# Learned estimates of DFT results for real and hypothetical materials

With ML-DFT-r2SCAN, we obtain for Ti2AuGa5 (P4/mmm) an elastic stiffness constant C$_{11}$ of 207 GPa.

Calculations on Ni$_{3}$Al$_{2}$Sc (#123) with ML-DFT-r2SCAN yield an elastic stiffness constant C$_{11}$ of 202 GPa.

Calculations on ordered Hg$_{0.4}$Cd$_{0.6}$Se (#5) with ML-r2SCAN+rVV10 yield an elastic stiffness constant C$_{11}$ of 73 GPa.

With ML-r2SCAN+rVV10, we obtain for C$_{12}$H$_{10}$Cl$_{2}$IrNaO$_{5}$ (#2) an elastic stiffness constant C$_{11}$ of 25 GPa.

With ML-DFT-r2SCAN, we obtain for AlZn7Ni2Rh8 (P-6m2) an elastic stiffness constant C$_{11}$ of 311 GPa.

Calculations on ZrMg$_{4}$La$_{5}$ (#123) with ML-DFT-r2SCAN yield an elastic stiffness constant C$_{11}$ of 48 GPa.

Calculations on CrInF$_{4}$ (#15) with ML-r2SCAN+U yield an elastic stiffness constant C$_{11}$ of 77 GPa.

With ML-DFT-r2SCAN, we obtain for NiPt2Cu5 (Pbam) an elastic stiffness constant C$_{11}$ of 250 GPa.

Calculations on In$_{6}$SrK$_{5}$ (#65) with ML-DFT-r2SCAN yield an elastic stiffness constant C$_{11}$ of 32 GPa.

With ML-DFT-r2SCAN, we obtain for ZrGaBa$_{2}$O$_{6}$ (#150) an elastic stiffness constant C$_{11}$ of 204 GPa.

With ML-DFT-r2SCAN, we obtain for PdNiMn$_{6}$ (#123) an elastic stiffness constant C$_{11}$ of 166 GPa.

Calculations on PdNi$_{3}$GaZn$_{3}$ (#63) with ML-DFT-r2SCAN yield an elastic stiffness constant C$_{11}$ of 238 GPa.

With ML-DFT-r2SCAN, we obtain for Nb$_{6}$SbTe (#200) an elastic stiffness constant C$_{11}$ of 344 GPa.

Calculations on ordered Mg$_{1.5}$Zn$_{1.5}$Sb$_{2}$ (#160) with ML-DFT-r2SCAN yield an elastic stiffness constant C$_{11}$ of 89 GPa.

With ML-r2SCAN+rVV10, we obtain for Bi$_{3}$Ag$_{2}$Sr$_{11}$AsP$_{4}$ (#187) an elastic stiffness constant C$_{11}$ of 73 GPa.

With ML-DFT-r2SCAN, we obtain for CdLi$_{2}$GeS$_{4}$ (#7) an elastic stiffness constant C$_{11}$ of 69 GPa.

With ML-DFT-r2SCAN, we obtain for AgO (P42/mmc) an elastic stiffness constant C$_{11}$ of 139 GPa.

With ML-DFT-r2SCAN, we obtain for Pd$_{2}$Cu$_{12}$Al$_{2}$Mg$_{15}$Sr (#71) an elastic stiffness constant C$_{11}$ of 123 GPa.

With ML-DFT-r2SCAN, we obtain for MnTaZr (#74) an elastic stiffness constant C$_{11}$ of 210 GPa.

Calculations on YTm2MgZn4 (R-3m) with ML-DFT-r2SCAN yield an elastic stiffness constant C$_{11}$ of 125 GPa.

With ML-DFT-r2SCAN, we obtain for intermetallic HoThBe13Ag (R3, No. 146) an elastic stiffness constant C$_{11}$ of 227 GPa.

With ML-DFT-r2SCAN, we obtain for Ca$_{6}$LuMg (#38) an elastic stiffness constant C$_{11}$ of 39 GPa.

Calculations on Sn$_{6}$Cr$_{3}$CaF$_{35}$ (#2) with ML-DFT-r2SCAN yield an elastic stiffness constant C$_{11}$ of 59 GPa.

With ML-DFT-r2SCAN, we obtain for La4YHfIn9Ni (P1) an elastic stiffness constant C$_{11}$ of 99 GPa.

Calculations on La2MgAg4Ru3 (P-6m2) with ML-DFT-r2SCAN yield an elastic stiffness constant C$_{11}$ of 144 GPa.

Calculations on LiPrTe$_{2}$ (#113) with ML-r2SCAN+rVV10 yield an elastic stiffness constant C$_{11}$ of 59 GPa.

With ML-r2SCAN+rVV10, we obtain for Ni$_{5}$H$_{9}$N$_{2}$O$_{8}$Tm (#20) an elastic stiffness constant C$_{11}$ of 160 GPa.

Calculations on La2Cu3Sn6 (C2) with ML-DFT-r2SCAN yield an elastic stiffness constant C$_{11}$ of 121 GPa.

With ML-DFT-r2SCAN, we obtain for AlPd$_{2}$La$_{2}$ (#15) an elastic stiffness constant C$_{11}$ of 113 GPa.

With ML-DFT-r2SCAN, we obtain for Tm$_{3}$Fe$_{3}$NiP$_{8}$Pt (#123) an elastic stiffness constant C$_{11}$ of 237 GPa.

Calculations on scandium trialuminide (#44) with ML-DFT-r2SCAN yield an elastic stiffness constant C$_{11}$ of 174 GPa.

With ML-r2SCAN+rVV10, we obtain for Bi$_{3}$LaO$_{6}$ (#2) an elastic stiffness constant C$_{11}$ of 87 GPa.